Q: What does ML-DFT-r2SCAN give for Y3V12Cu3Si4Ni (space group I4mm)?
A: The absorption of a small sphere in water (700 to 1350 nm) is 4.6 μm²/μm³.

Task: estimate the ML-DFT-r2SCAN result for Fe5TaSi4 (space group P4/m).
Answer: absorption of a small sphere in water (700 to 1350 nm) 4.7 μm²/μm³

Task: estimate the ML-DFT-r2SCAN result for Zr3Ti2Co5Si5 (space group P4/nmm).
Answer: absorption of a small sphere in water (700 to 1350 nm) 4.3 μm²/μm³

Task: estimate the ML-DFT-r2SCAN result for CrMnRhGe (space group F-43m).
Answer: absorption of a small sphere in water (700 to 1350 nm) 4.5 μm²/μm³

Task: estimate the ML-DFT-r2SCAN result for VRh2Pt8 (space group C2/m).
Answer: absorption of a small sphere in water (700 to 1350 nm) 1.9 μm²/μm³

Q: What does ML-DFT-r2SCAN give for Sc4NiPtCu2 (space group R-3m)?
A: The absorption of a small sphere in water (700 to 1350 nm) is 8.5 μm²/μm³.

Task: estimate the ML-DFT-r2SCAN result for Sc6AsS5 (space group C2/m).
Answer: absorption of a small sphere in water (700 to 1350 nm) 8.6 μm²/μm³

Task: estimate the ML-DFT-r2SCAN result for Ta4Ti10NbCu (space group P6mm).
Answer: absorption of a small sphere in water (700 to 1350 nm) 3.8 μm²/μm³